Estimates for ideal, clean interfaces

- YRh2(100) [Fd-3m] grown on Pd7Se4(100) [P21212]: estimated r²SCAN+rVV10 ideal work of separation 3.71 J m⁻²
- BaAg5(10-10) [P6/mmm] grown on ZrB2(10-11) [P6/mmm]: estimated r²SCAN+rVV10 ideal work of separation 1.92 J m⁻²